Properties predicted by machine learning for materials that may not exist (not first-principles results).

The (111) surface plane of La2In8Ga [P4/mmm, no. 123] was studied in ML-r²SCAN, where its E_vac − E_F equals 3.8 eV.